Mg(0001) on top of Pb-terminated PbTiO$_{3}$(100) was studied in ML-r2SCAN+rVV10 (remark: this method failed a lab check), where its work of separation equals 0.60 J m⁻². Within ML-r2SCAN+rVV10, Fm-3m Yb(111) on Fm-3m HfN(100) (remark: this method failed a lab check) is found to have a work of separation of 1.81 J m⁻². Cu$_{3}$TaSe$_{3}$S [R3m] was studied in ML-r2SCANh, where its optical permittivity ε$_{opt}$ equals 5.84. Within ML-r2SCAN+U+rVV10, K$_{3}$NaTi$_{10}$O$_{22}$ [Cmce] is found to have an incompressibility of 97 GPa. Within ML-DFT-r2SCAN, the (111) surface of ScRh3N [Pm-3m] is found to have an electron work function of 4.86 eV. a LiFeAs$_{2}$O$_{7}$(100) slab [C2] was studied in ML-r2SCAN+U, where its ionization potential equals 7.82 eV. InRh3Te2Se3 [P212121] was studied in ML-r2SCAN+rVV10, where its formation energy per atom equals -0.55 eV atom⁻¹. In(101) on top of zinc blende-structured SiC(110) was studied in ML-r2SCAN+rVV10 with HSE06 band edges, where its n-SBH equals 0.56 eV.